Estimates, from a fitted model

Columns: ML-estimated formation enthalpy [eV/atom]; ML-estimated shear modulus [GPa]; ML-estimated volume per atom [Å³]
TeCu<sub>13</sub> | -0.01 43 12.73
PrBrO<sub>4</sub> (Pnma) | -1.56 28 15.37
KCu | 0.15 5.2 33.4
NiGeO<sub>3</sub> (R-3c) | -1.72 100 9.61
SrIn | -0.50 16 33.9
Pt<sub>10</sub>Au<sub>7</sub> (Aea2) | 0.03 52 15.77
Si<sub>3</sub>Os<sub>4</sub> | -0.28 110 13.50
TaRuRh<sub>2</sub> | -0.50 160 14.39
BrHfI4Rb | -1.35 5.6 41.3
Hg<sub>4</sub>I<sub>6</sub>Cl | -0.37 6.2 37.6
SiIrW2 | -0.29 120 14.30
Ga2Pd (P63/mmc) | -0.52 30 16.40
AgAu<sub>8</sub> | 0.00 30 16.90
VGa<sub>2</sub> | -0.21 75 15.25
YAgGa<sub>3</sub> | -0.48 40 18.88
NdNa3I6 | -1.53 6.3 39.6